Machine-learning estimates, not calculations

Compound  Symmetry  System  Method  Remark  Result
bixbyite In2O3  No. 206  oxygen monovacancy next to a hafnium-for-indium substitution (V_O–Hf_In)  surrogate HSE06  shallow levels aren't counted  charge-state transition level (3+/+) referenced to the VBM 2.38 eV
α-Al2O3  -  interstitial hydrogen atom next to a tellurium-for-oxygen substitution (H_i–Te_O)  ML-predicted HSE06  shallow levels aren't counted  charge-state transition level (2+/+) referenced to the VBM 1.52 eV
monoclinic ZrO2  -  oxygen divacancy (V_O–V_O)  estimated HSE06  shallow levels aren't counted  charge-state transition level (+/0) referenced to the VBM 4.12 eV
rutile GeO2  -  germanium monovacancy next to a titanium-for-germanium substitution (V_Ge–Ti_Ge)  ML-HSE06  shallow levels aren't counted  charge-state transition level (2−/3−) referenced to the VBM 1.78 eV